interface between Rh (001) and MoB (110)
functional: ML-r2SCAN+rVV10
remark: this method failed a lab check
interfacial work of separation: 4.83 J/m^2

interface between Pd (001) and CaTiO3 (001)
functional: ML-r2SCAN+rVV10
remark: this method failed a lab check
interfacial work of separation: 1.22 J/m^2

Os(0001) on KTaO3(110) (cubic perovskite structure)
functional: ML-r2SCAN+rVV10
remark: this method failed a lab check
interfacial work of separation: 1.17 J/m^2

Ca(111) on W-ended WC(0001) (tungsten carbide structure)
functional: ML-r2SCAN+rVV10
remark: this method failed a lab check
interfacial work of separation: 2.19 J/m^2

Cr(110) on Al-ended AlB2(0001) (aluminium diboride structure)
functional: ML-r2SCAN+rVV10
remark: this method failed a lab check
interfacial work of separation: 3.85 J/m^2

Re(0001) on WO3(001) (monoclinic tungsten trioxide structure)
functional: ML-r2SCAN+rVV10
remark: this method failed a lab check
interfacial work of separation: 1.21 J/m^2

interface between Os (0001) and TaN-terminated Ta2N (11−21)
functional: ML-r2SCAN+rVV10
remark: this method failed a lab check
interfacial work of separation: 5.16 J/m^2

Ti(0001) on V2O5(001) (shcherbinaite structure)
functional: ML-r2SCAN+rVV10
remark: this method failed a lab check
interfacial work of separation: 4.87 J/m^2